Learned estimates of DFT results.

According to ML-DFT-r2SCAN, the Sr2CoTeO6 (11-20) surface in P6_3, hexagonal has an energy of occupied surface states above the valence band maximum of 0.23 eV. At the ML-DFT-r2SCAN level, the Ti2SiO6 (001) surface in P2, monoclinic shows an energy of occupied surface states above the valence band maximum of 0.36 eV.